Estimated by a model fitted to DFT

{"formula": "GaN", "case": "W_Ga–Y_Ga complex", "xc": "surrogate hybrid DFT (HSE06)", "binding energy E_b (energy cost of separating the pair) for Fermi level in the middle of the gap [eV]": 0.17}